ML-r²SCAN gives La3Hf8ZrN9 [Imm2] a predicted E_gap of 0.0 eV.
ML-r²SCAN on a learned potential's paths predicts that migration of the Ni vacancy in Ni2Zn [Immm, no. 71] (path: the easiest) has a migration barrier of 1.1 eV.
ML-r²SCAN gives the (610) surface of Na9CeSi4S12 [C2] a surface energy σ of 0.4 J m-2.
ML-PBE0 predicts that MnZr8Ge7O32 [C2] has a predicted E_gap of 4.3 eV.
ML-r²SCAN+rVV10 gives glassy Se-Te (7 at.% Te, balance Se) (remark: a learned potential made the glass) a dens. of 4.3 g cm⁻³.
ML-r²SCAN with HSE06's shift gives glassy S-Ge-Te (37 at.% Ge and 25 at.% Te, balance S) (remark: a learned potential made the glass; this method failed a lab check) a predicted Tauc-plot optical bandgap of 0.9 eV.
ML-r²SCAN predicts that Sc5Mg2Ga2Au [P4/mbm] has an ω_p of 2.2 eV.
ML-r²SCAN+rVV10 predicts that U5Te9Mo5Se6I5 [P21/c, no. 14] has an E_form of -0.9 eV/atom.
ML-r²SCAN+rVV10 predicts that InBaSb [P3m1, no. 156] has an electron effective mass m* of 0.3 m0.
an ML model of a dielectric-dependent hybrid + spin-orbit coupling predicts that the β-AlGaO3/β-In0.5Ga1.5O3 heterojunction, strained to β-Al0.75In0.25GaO3 (010) (remark: this method failed a lab check) has a valence band offset (β-AlGaO3 relative to β-In0.5Ga1.5O3) of -0.1 eV.
ML-r²SCAN gives PaO(PO4) [P-1] a high-frequency dielectric constant ε_∞ (r2SCAN) of 3.2.
ML-HSE06 gives the Sb_Te defect in SnSrTeO6 [P312, no. 149] (remark: further charges may be stable) a (0/-1) acceptor level above the valence band of 1.2 eV.
an ML model of the study of a defect (r²SCAN+rVV10, against HSE06's band edges) predicts that the H_i defect in BeCdSe2 [P-4m2, no. 115] (remark: further charges may be stable) has an E_form (mid-gap Fermi level, growth conditions favoring the defect) of 2.0 eV.
ML-r²SCAN predicts that glassy silicon magnesium tantalum oxide (Mg/(Si+Mg+Ta) = 0.22, Ta/(Si+Mg+Ta) = 0.17) (remark: a learned potential made the glass) has a formation energy of -2.9 eV/atom.
ML-r²SCAN predicts that amorphous La35Ta33Ge32 oxide (remark: a learned potential made the glass) has a formation energy of -3.0 eV/atom.
ML-r²SCAN+rVV10 predicts that amorphous La62Ca19Al19 oxynitride with 34% N (remark: a learned potential made the glass) has a dens. of 5.3 g cm⁻³.